Estimated by a model fitted to DFT

Compound; Functional; Interfacial work of separation [J m⁻²]
P4/mmm CoPt(001) on P63/mmc TiSe(10-10); surrogate r2SCAN+rVV10; 2.84
Im-3m Na(110) on R-3m Bi4Se3(0001); surrogate r2SCAN+rVV10; 0.88